Estimates for ideal, clean interfaces

Formula & Method & Remark & Work of separation [J/m²] \\
\hline
tetragonal Ti₄O₅(001) on a monoclinic MoO₂(010) substrate & estimated r2SCAN+rVV10 & - & 2.1 \\
cubic LaPt₂(110) on a cubic CuCl(110) substrate & estimated r2SCAN+rVV10 & this method failed a lab check: work of separation & 1.9 \\